Machine-learning estimates:

Crystal	Space group	Functional	Result
Ag₂CuZn₅	#139	ML-r2SCAN	absorptive part of the interband relative permittivity at 1.5 eV 10
Al₂Tl₄As₃PS₁₄	#2	ML-HSE06	estimated direct band gap 2.9 eV
NiRu₃As₆P₂	#10	ML-r2SCAN	reflectance trough wavelength 610 nm
C₁₈H₂₀N₂Se₂	#2	ML-r2SCAN+rVV10 shifted to the HSE06 gap	estimated absorption onset energy minus bandgap 0.08 eV
Cmcm ZrSi2(021) on R-3c Ti2O3(01-12)	-	ML-r2SCAN+rVV10	contact potential difference (CPD) 1.8 eV
Th₂HfAlN	#123	ML-r2SCAN	absorption cross section per particle volume (C_abs/V) for a small sphere immersed in water, 700 to 1350 nm 4.5 μm²/μm³
KPaO₂Se	#99	ML-r2SCAN	Frohlich coupling strength for holes 3
La4Mg2Pd3Au	I4/mmm	ML-r2SCAN	product of resistivity and electron mean free path along the most favourable axis 15 ×10⁻¹⁶ Ω m²
Ta₄Zn₂CO	#164	ML-r2SCAN	Debye sound velocity vD 3.1 km s⁻¹
Fe₂HfO₅	#15	ML-r2SCAN shifted to the HSE06 gap	maximum theoretical PV efficiency for a 0.5-micrometer-thick absorber (direct absorption only) 1 %
Os2TiSn	Fm-3m	ML-r2SCAN+rVV10	ħω of the lowest plasmon 19 eV
ordered CuGaSe₁.₅Te₀.₅	#5	ML-r2SCAN	phonon free energy at 600 K -180 meV atom⁻¹
SrInBi₄	#216	ML-r2SCAN+rVV10	CIELAB lightness 86
Cd₃SnRuO₇	#107	ML-r2SCAN	Ranganathan–Ostoja-Starzewski anisotropy index 0.6
Sr₆N₃I₂Cl	#164	ML-r2SCAN with spin–orbit coupling	linear-in-k valence-band spin-splitting parameter 0.000 eV Å
Sr₂NiN	#123	ML-r2SCAN+rVV10	absorptive part of the interband relative permittivity at 0.75 eV 9